Crystal & Symmetry & System & Theory & Remark & Result \\
\hline
pyrochlore La2Zr2O7(110)/cubic Cu3TaS4(100) & - & - & ML-r2SCAN+rVV10 with HSE06 band edges & - & valence offset (film less substrate) -1.55 eV \\
Sr in Cu at 600 K & - & - & ML-DFT (r2SCAN) & - & free energy of segregation to grain boundaries -1.97 eV \\
SrTiO3/AgTaO3 on SrTiO3(001) & - & - & an ML model of a dielectric-dependent hybrid + SOC & this method failed a lab check & electron barrier from the first layer into the second 0.13 eV \\
monoclinic AgSeO2 & No. 13 & - & ML-r2SCAN+rVV10 & - & electron effective mass 1.14 m_e \\
non-crystalline Zr-Al-Nb-Hf-O-N (cation ratio Zr:Al:Nb:Hf = 38:27:18:17, N/(N+O) = 0.17) & - & - & ML-r2SCAN+rVV10 & a learned potential made the glass & density 5.74 g/cm³ \\
trigonal In2Se & No. 157 & In–Se antisite pair, charge: 0 & ML-r2SCAN+rVV10 & - & energy to exchange two nearby atoms 0.81 eV \\
tetragonal Sc6ZrSn & No. 123 & - & ML-DFT (r2SCAN) & - & bulk modulus 64 GPa \\
Ba2AcSbO6 & P21/c & - & ML-hybrid DFT (HSE06) & - & predicted band gap 5.40 eV \\
monoclinic ZrS3(10-1) surface & No. 11 & from the bulk band edges & ML-r2SCAN+rVV10 & - & ionization potential 6.05 eV \\
R-3c Ga2O3(01-12) on P63/mmc BN(0001) & - & - & ML-r2SCAN+rVV10 & this method failed a lab check & work of separation 0.41 J/m² \\
SrZr0.25Sn0.75O3/Ba0.5Ca0.5Hf0.75Ge0.25O3 on SrTiO3(001) & - & - & an ML model of a dielectric-dependent hybrid + SOC & this method failed a lab check & electron barrier from the first layer into the second 0.78 eV \\
orthorhombic YCu2Si2 & No. 71 & - & ML-DFT (r2SCAN) & - & formation energy -0.54 eV/atom \\